ML estimates for possibly hypothetical materials:

Crystal & Symmetry & System & Method & Remark & Result \\
\hline
melt-quenched amorphous Zr0.41Hf0.3Y0.29O1.172N0.456 & - & - & ML-r²SCAN with HSE06's shift & a learned potential made the glass; this method failed a lab check & refractive index (633 nm) 2.317 \\
Pd2CaCu9 & R-3m & - & ML-r²SCAN & - & elastic stiffness C13 93 GPa \\
tetragonal Ba16Hf7GeO32 & No. 123 & - & ML-r²SCAN & - & hole mass parallel to the c-axis 6.1 m₀ \\
tetragonal Ag2BeGeS4 & No. 82 & H_{i}, under the most favorable growth conditions for the defect & ML-r²SCAN with HSE06 band edges & further charges may be stable & formation energy in the +1 charge state with the Fermi level at the valence band maximum 0.25 eV \\
In(TeO3)F & Pnna & - & ML-r²SCAN & - & IR intensity of the most intense mode 725 km/mol \\
rhombohedral TlAlS2 & No. 166 & - & ML-r²SCAN+rVV10 & - & vib. free energy (50 K) 35.9 meV/atom \\
monoclinic NiGa3Ge4 & No. 6 & - & ML-r²SCAN & - & elastic stiffness C11 141 GPa \\
monoclinic Mg2ScCu6Pd6Au3 & No. 12 & - & ML-r²SCAN & - & spectral width of the hyperbolic regime 0.000 eV \\